Estimates, from a fitted model

At 300 K, Zr$_{2}$ThO$_{6}$ has an ML-estimated average volume per atom of 13.5 Å³.
// Ba11U4Al3Cl3O26: ML-estimated atomic volume is 17.39 Å³ per atom